- Ba$_{2}$SrMoO$_{6}$ (110) surface (#225): ML-DFT (r2SCAN) ionization energy 4.9 eV
- ordered K$_{0.5}$Na$_{0.5}$TaAg$_{2}$Se$_{4}$ (10$\bar{1}$1) surface (#143): ML-r²SCAN+rVV10 ionization energy 4.9 eV
- CaBi$_{2}$P$_{3}$Rh$_{3}$Se$_{7}$ (010) surface (#2): ML-r²SCAN+D4 ionization energy 5.0 eV
- ZnSiN$_{2}$ (100) surface (#92): ML-DFT (r2SCAN) ionization energy 5.6 eV
- Ca$_{5}$P$_{8}$ (010) surface (#12): ML-DFT (r2SCAN) ionization energy 3.9 eV
- TlBaF$_{5}$ (100) surface (#57): ML-r²SCAN+rVV10 ionization energy 8.4 eV
- Hg3W4S8 (R3m), (10-17) surface: ML-DFT (r2SCAN) ionization energy 5.0 eV
- pyrochlore Yb$_{2}$Ti$_{2}$O$_{7}$ (210) surface: ML-DFT (r2SCAN) ionization energy 5.8 eV